MnCo5Ga6 (Immm) / ML-r²SCAN / charge-current spin polarization Pj: 18 %
YbScTa4Fe5Os2 (No. 1) / ML-r²SCAN / charge-current spin polarization Pj: 4 %
Nb3Ta7CoAl (P3m1) / ML-r²SCAN / charge-current spin polarization Pj: -3 %
yttrium aluminum vanadium germanide (Y9AlV3Ge3) (No. 123) / ML-r²SCAN / charge-current spin polarization Pj: -9 %